Al3As12Co6Te8Zr6 (space group P-3m1, no. 164); ML-r2SCAN; heat of formation -0.7 eV per atom
CrGeO6W (space group P42nm, no. 102); ML-r2SCAN+U; electron effective mass m* 2.4 m_0